Machine-learning estimates, not calculations

* α-quartz SiO2 (space group P3221, trigonal), beryllium–copper complex (Be_i–Cu_Si): ML-estimated DFT-HSE06 (remark: shallow levels aren't counted) transition level ε(-/2-) measured from the VBM 6.47 eV
* Si, zinc–antimony complex (Zn_Si–Sb_Si): estimated DFT-HSE06 (remark: shallow levels aren't counted) transition level ε(0/-) measured from the VBM 0.29 eV